Values estimated by a neural network for known or invented materials

InAs₁₋ₓPₓ (x = 0.0625)/InₓAl₁₋ₓAs (x = 0.5625) heterostructure, pseudomorphic on AlAs(001) / ML-HSE06 + spin-orbit coupling (remark: this method failed a lab check) / hole barrier from the first layer into the second 0.35 eV
In0.9375Ga0.0625As/AlSb on GaAs(001) / ML-HSE06 + spin-orbit coupling (remark: this method failed a lab check) / hole barrier from the first layer into the second -0.40 eV
ZnₓMg₁₋ₓS (x = 0.25)/ZnS₁₋ₓSeₓ (x = 0.8125) heterostructure, pseudomorphic on Ge(110) / ML-HSE06 + spin-orbit coupling (remark: this method failed a lab check) / hole barrier from the first layer into the second -1.27 eV
In0.5625Al0.4375As0.9375P0.0625/MgS0.3125Se0.4375Te0.25 on GaAs(001) / ML-HSE06 + spin-orbit coupling (remark: this method failed a lab check) / hole barrier from the first layer into the second 0.99 eV
InₓGa₁₋ₓAs (x = 0.125)/Si₁₋ₓGeₓ (x = 0.5) heterostructure, pseudomorphic on Si₀.₄₆₈₇₅Ge₀.₅₃₁₂₅(110) / ML-HSE06 + spin-orbit coupling (remark: this method failed a lab check) / hole barrier from the first layer into the second 0.04 eV
InₓAl₁₋ₓN (x = 0.1875)/In₀.₁₂₅Al₀.₆₈₇₅Ga₀.₁₈₇₅N heterostructure, pseudomorphic on GaN(0001) / ML-HSE06 + spin-orbit coupling (remark: this method failed a lab check) / hole barrier from the first layer into the second -0.01 eV
GaAs/Si0.34375Ge0.65625 on Ge(001) / ML-HSE06 + spin-orbit coupling (remark: this method failed a lab check) / hole barrier from the first layer into the second -0.31 eV
In₀.₀₆₂₅Al₀.₀₆₂₅Ga₀.₈₇₅Sb/GaSb heterostructure, pseudomorphic on InAs(110) / ML-HSE06 + spin-orbit coupling (remark: this method failed a lab check) / hole barrier from the first layer into the second 0.00 eV
AlAs0.875P0.125/Si0.46875Ge0.53125 on InP(110) / ML-HSE06 + spin-orbit coupling (remark: this method failed a lab check) / hole barrier from the first layer into the second -0.85 eV
In0.1875Al0.4375Ga0.375N/In0.3125Ga0.6875N on Mg0.0625Zn0.9375O(0001) / ML-HSE06 + spin-orbit coupling (remark: this method failed a lab check) / hole barrier from the first layer into the second -0.41 eV
HgₓCd₁₋ₓS (x = 0.0625)/In₀.₁₂₅Al₀.₇₅Ga₀.₁₂₅P₀.₈₁₂₅Sb₀.₁₈₇₅ heterostructure, pseudomorphic on InP(001) / ML-HSE06 + spin-orbit coupling (remark: this method failed a lab check) / hole barrier from the first layer into the second -1.17 eV
Ge₁₋ₓSnₓ (x = 0.125)/Si₁₋ₓGeₓ (x = 0.75) heterostructure, pseudomorphic on Si₀.₅Ge₀.₅(001) / ML-HSE06 + spin-orbit coupling (remark: this method failed a lab check) / hole barrier from the first layer into the second 0.52 eV
Al₀.₂₅Ga₀.₇₅As₀.₆₈₇₅P₀.₃₁₂₅/InₓAl₁₋ₓP (x = 0.125) heterostructure, pseudomorphic on GaAs(001) / ML-HSE06 + spin-orbit coupling (remark: this method failed a lab check) / hole barrier from the first layer into the second 0.63 eV
In0.5Ga0.5As0.8125P0.1875/In0.9375Ga0.0625P on InP(001) / ML-HSE06 + spin-orbit coupling (remark: this method failed a lab check) / hole barrier from the first layer into the second 0.38 eV
Si₁₋ₓGeₓ (x = 0.875)/ZnS₀.₅Se₀.₂₅Te₀.₂₅ heterostructure, pseudomorphic on Ge(110) / ML-HSE06 + spin-orbit coupling (remark: this method failed a lab check) / hole barrier from the first layer into the second 1.28 eV
In0.625Al0.375As/In0.1875Ga0.8125Sb on Al0.3125Ga0.6875Sb(001) / ML-HSE06 + spin-orbit coupling (remark: this method failed a lab check) / hole barrier from the first layer into the second -0.69 eV
InAs₁₋ₓPₓ (x = 0.75)/InₓGa₁₋ₓP (x = 0.8125) heterostructure, pseudomorphic on AlAs₀.₅₆₂₅Sb₀.₄₃₇₅(001) / ML-HSE06 + spin-orbit coupling (remark: this method failed a lab check) / hole barrier from the first layer into the second 0.10 eV
AlAs₀.₂₅P₀.₄₃₇₅Sb₀.₃₁₂₅/Ge heterostructure, pseudomorphic on Si(001) / ML-HSE06 + spin-orbit coupling (remark: this method failed a lab check) / hole barrier from the first layer into the second -0.79 eV
Zn0.125Cd0.8125Mg0.0625Se/AlAs0.1875Sb0.8125 on In0.125Al0.875Sb(001) / ML-HSE06 + spin-orbit coupling (remark: this method failed a lab check) / hole barrier from the first layer into the second -1.06 eV
In0.125Ga0.875As0.4375Sb0.5625/In0.4375Ga0.5625P on In0.375Ga0.625As(001) / ML-HSE06 + spin-orbit coupling (remark: this method failed a lab check) / hole barrier from the first layer into the second 0.87 eV
InₓAl₁₋ₓAs (x = 0.4375)/InAs₁₋ₓPₓ (x = 0.75) heterostructure, pseudomorphic on AlP₀.₃₁₂₅Sb₀.₆₈₇₅(001) / ML-HSE06 + spin-orbit coupling (remark: this method failed a lab check) / hole barrier from the first layer into the second 0.06 eV
InAs0.6875P0.3125/In0.625Ga0.375Sb on InP(001) / ML-HSE06 + spin-orbit coupling (remark: this method failed a lab check) / hole barrier from the first layer into the second -1.08 eV
InₓAl₁₋ₓAs (x = 0.75)/In₀.₁₈₇₅Al₀.₈₁₂₅As₀.₅Sb₀.₅ heterostructure, pseudomorphic on In₀.₂₅Al₀.₇₅As(001) / ML-HSE06 + spin-orbit coupling (remark: this method failed a lab check) / hole barrier from the first layer into the second -0.23 eV
In₀.₆₂₅Ga₀.₃₇₅As₀.₉₃₇₅P₀.₀₆₂₅/In₀.₈₁₂₅Ga₀.₁₈₇₅As₀.₃₇₅P₀.₆₂₅ heterostructure, pseudomorphic on GaAs(001) / ML-HSE06 + spin-orbit coupling (remark: this method failed a lab check) / hole barrier from the first layer into the second 0.28 eV
InₓAl₁₋ₓN (x = 0.3125)/InₓGa₁₋ₓN (x = 0.3125) heterostructure, pseudomorphic on GaN(0001) / ML-HSE06 + spin-orbit coupling (remark: this method failed a lab check) / hole barrier from the first layer into the second -0.33 eV
InP/Al0.625Ga0.375As0.4375Sb0.5625 on GaAs(001) / ML-HSE06 + spin-orbit coupling (remark: this method failed a lab check) / hole barrier from the first layer into the second -0.76 eV
GaAs/In₀.₁₈₇₅Al₀.₁₈₇₅Ga₀.₆₂₅As heterostructure, pseudomorphic on GaAs(110) / ML-HSE06 + spin-orbit coupling (remark: this method failed a lab check) / hole barrier from the first layer into the second 0.00 eV
GaSb/GaAs₁₋ₓSbₓ (x = 0.625) heterostructure, pseudomorphic on InP(110) / ML-HSE06 + spin-orbit coupling (remark: this method failed a lab check) / hole barrier from the first layer into the second 0.36 eV
In₀.₃₁₂₅Al₀.₅Ga₀.₁₈₇₅As/Al₀.₀₆₂₅Ga₀.₉₃₇₅As₀.₆₂₅Sb₀.₃₇₅ heterostructure, pseudomorphic on AlAs₀.₉₉Sb₀.₀₁(110) / ML-HSE06 + spin-orbit coupling (remark: this method failed a lab check) / hole barrier from the first layer into the second -0.66 eV
InₓGa₁₋ₓSb (x = 0.5)/In₀.₈₁₂₅Ga₀.₁₈₇₅As₀.₈₇₅Sb₀.₁₂₅ heterostructure, pseudomorphic on InAs(001) / ML-HSE06 + spin-orbit coupling (remark: this method failed a lab check) / hole barrier from the first layer into the second 0.63 eV
GaAs0.5Sb0.5/In0.25Al0.75P on In0.125Al0.875As(001) / ML-HSE06 + spin-orbit coupling (remark: this method failed a lab check) / hole barrier from the first layer into the second 1.33 eV
ZnₓCd₁₋ₓTe (x = 0.9375)/InAs heterostructure, pseudomorphic on In₀.₁₇₅Ga₀.₈₂₅As(001) / ML-HSE06 + spin-orbit coupling (remark: this method failed a lab check) / hole barrier from the first layer into the second 0.04 eV